Estimates for ideal, clean interfaces

Q: What does ML-predicted r2SCAN+rVV10 give for a Heusler Co2MnSn(111)/hexagonal technetium(0001) stack?
A: The interfacial work of separation is 4.7 J/m2.

Q: What does ML-predicted r2SCAN+rVV10 give for CuAu(101) on KCl(001) (rock salt structure) (remark: this method failed a lab check: a work of adhesion's change between two substrates)?
A: The interfacial work of separation is 0.39 J/m2.